Estimates for ideal, clean interfaces

Q: What does ML-estimated r2SCAN+rVV10 give for Im-3m Nb(110) on Fm-3m Fe3Si(100)?
A: The work of separation is 4.83 J/m2.

Task: estimate the ML-estimated r2SCAN+rVV10 result for I41md NbP(001) on P63/mmc AuSn(0001).
Answer: work of separation 3.21 J/m2